Machine-learning estimates, not calculations

According to ML-estimated r²SCAN+rVV10, F-43m InP(110) covered by C2/c Cu6Sn5(100) (remark: this method failed a lab check: work of separation) has an ideal work of separation of 1.3 J/m^2.

At the ML-estimated r²SCAN+rVV10 level, Fm-3m Au(100) covered by P6_3/mcm Y5Ge3(0001) shows an ideal work of separation of 3.45 J/m^2.

According to ML-estimated r²SCAN+rVV10, P63/mmc Mg(10-11) on C2/c SrGa4O7(100) (remark: this method failed a lab check: work of separation) has an ideal work of separation of 2.05 J/m^2.

According to ML-estimated r²SCAN+rVV10, Pnnm FeSe2(101) covered by Pm-3m BaNbO3(110) (remark: this method failed a lab check: work of separation) has an ideal work of separation of 1.2 J/m^2.

According to ML-estimated r²SCAN+rVV10, Bi(0001) on ZrO2(110) (polar orthorhombic hafnia structure) (remark: this method failed a lab check: a work of adhesion's change between two substrates) has an ideal work of separation of 0.48 J/m^2.

According to ML-estimated r²SCAN+rVV10, I4/mmm Gd2BiO2(001) covered by P6_3/mmc Ti2InN(0001) has an ideal work of separation of 3.31 J/m^2.

At the ML-estimated r²SCAN+rVV10 level, Rh(111) on ZnF2(100) (rutile structure) (remark: this method has passed no lab check, and failed one on pairs that react) shows an ideal work of separation of 0.64 J/m^2.

At the ML-estimated r²SCAN+rVV10 level, I4/mmm In(001) on Pnma PtSi(101) shows an ideal work of separation of 1.95 J/m^2.